Nb2Mg3Se8 (space group Pbam), Mg vacancy by ML-r2SCAN with HSE06 band edges (remark: further charges may be stable) -> transition level above valence band (+1/0) 0.27 eV
Ba2Ge3Ni3Sr (space group Amm2) by ML-r2SCAN -> formation energy -0.48 eV per atom
(221) CrTi surface (space group Pm-3m) by ML-r2SCAN -> work function 3.70 eV
(10-10) OSeSrZn surface (space group P63mc), from the bulk band edges by ML-HSE06 -> ionization energy 5.58 eV
BaTe (space group Fm-3m), fluorine atom occupying a tellurium lattice site by ML-HSE06 (remark: further charges may be stable) -> transition level above valence band (+1/0) 2.28 eV
P6/mmm LaGa2(10-12)/P63/mmc Mo2GaC(10-10) junction by ML-r2SCAN+rVV10 (remark: this method failed a lab check) -> work of separation 2.07 J/m²
Cl9KMn2Tl3 (space group P-3m1) by ML-r2SCAN+U+rVV10 -> formation energy -1.43 eV per atom
BiGaS3 (space group Pnma), sulfur on the gallium site, at the allowed chemical potentials that minimize its formation energy by ML-r2SCAN+rVV10 with HSE06 band edges (remark: further charges may be stable) -> formation energy with Fermi level in mid gap 1.47 eV